Surrogate-model predictions

Compound  Method  Remark  Work of separation [J/m²]
rhombohedral PtTe(0001) on an orthorhombic Ba<sub>2</sub>ZnSb<sub>2</sub>(110) substrate  estimated r2SCAN+rVV10  this method failed a lab check: work of separation  0.61